{"compound": "ZnFeGaO4", "space_group": "#74", "method": "ML-r2SCAN+U and HSE06", "electronic dielectric constant": 4.20}
{"compound": "ZnV2O6", "space_group": "C2/c", "system": "(010) surface, from the bulk band edges", "method": "ML-r2SCAN", "ionisation energy [eV]": 8.72}
{"compound": "AlGa2P3", "space_group": "#136", "method": "ML-r2SCAN+rVV10", "bulk modulus B [GPa]": 86}
{"compound": "Ta3B4 on AlGaN2(000-1)", "method": "ML-r2SCAN with HSE06 band edges", "remark": "this method failed a lab check", "barrier height Φ_Bn [eV]": 1.50}
{"compound": "La2In6Sn", "space_group": "#164", "method": "ML-r2SCAN", "plasma energy ħω_p [eV]": 3.99}
{"compound": "amorphous Ga0.4Sn0.25In0.22Zn0.13O1.56", "method": "ML-r2SCAN", "remark": "a learned potential made the glass", "low-frequency dielectric constant": 13.9}
{"compound": "CaAu3Ge2", "space_group": "#12", "method": "ML-r2SCAN", "bulk modulus B [GPa]": 87}
{"compound": "a-HfO2 with a crystalline TaZrN2 metal gate, with 7 O/nm² at the interface", "method": "ML-r2SCAN", "remark": "a learned potential made the glass", "ideal work of separation with unrelaxed surfaces [J m-2]": 4.52}